Task: estimate the ML-r2SCAN+rVV10 with HSE06 band edges result for the V(110)/1L PtSe2 contact (remark: this method failed a lab check).
Answer: Schottky barrier to the conduction band 1.48 eV

Task: estimate the ML-r2SCAN+rVV10 with HSE06 band edges result for the VS2/1L PbI2 contact (remark: this method failed a lab check).
Answer: Schottky barrier to the conduction band 1.37 eV